Throughout this document, values are a machine-learned model's estimates of what the named functional would produce, not calculations or measurements. Some random noise has been added.

What does ML-r2SCAN+rVV10 give for the impurity-modified work of separation of In(101)/SrO(001) with 1.3e15 atoms/cm² of carbon between film and substrate (remark: this method failed a lab check: a work of adhesion's change between two substrates)? 0.7 J/m².
In this work, the work of separation after relaxation for the Y(0001)/YF3(010) stack with chromium at a dose of 1.1e15 cm^-2 between the layers (remark: not checked against measurements) at the ML-DFT-r2SCAN level is 0.60 J/m².
For the association energy (neutral defects, > 0 is attractive) of the La<sub>Si</sub>–Mg<sub>Si</sub> complex in zinc-blende GeSi (ordered alloy structure), ML-DFT-HSE06 yields about 1.2 eV.
If you need the interface segregation energy (lowest-energy interface site minus semiconductor bulk site) for interstitial silver sitting between the Zr5Si3 (Mn5Si3 type) film and the Ge(110) surface (remark: an idealized interface), ML-DFT-r2SCAN gives -2.1 eV.
Here the binding energy (positive means attraction) for neutral pair from neutral constituents for a complex of substitutional zirconium on the beryllium site and cobalt in an interstitial position in wurtzite beryllium oxide is given by ML-DFT-HSE06 as -0.1 eV.
We report the ML-DFT-HSE06 association energy for neutral defects (energy cost of separating the pair) for a substitutional Al atom paired with a substitutional Sc atom in Si as about 1.05 eV.
For a S(N)-Hf(B) pair in boron nitride (BN) (F-43m), the binding energy (positive if they attract) (between neutral defects) expected from ML-DFT-HSE06 is -0.1 eV.
Using ML-DFT-r2SCAN, we find that the separation energy per unit area (after relaxation, impurity kept on the side that minimizes the energy) for LiF(110) coated with Mg(0001), with 11.5 atoms of carbon per square nanometre at the boundary (remark: not checked against measurements) is 0.93 J/m².
For reference, the ML-DFT-HSE06 binding energy Eb (neutral pair from neutral constituents, positive = bound) for a pair made of an interstitial Na atom and Si substituting for O (Na_i–Si_O) in C-type Y2O3 is 3.17 eV.
In the ML-DFT-r2SCAN description of the PdSi (MnP type)/Ge(111) interface with the zinc interstitial (remark: an idealized interface), the interface segregation energy (lowest-energy interface site minus semiconductor bulk site) is about -2.5 eV.
System: a single phosphorus atom replacing Ge at the interface of Ge(001) with an overlayer of Nb (remark: an idealized interface); functional: ML-DFT-r2SCAN; dopant segregation energy (positive if the dopant prefers the semiconductor interior to every interface site): -2.2 eV.
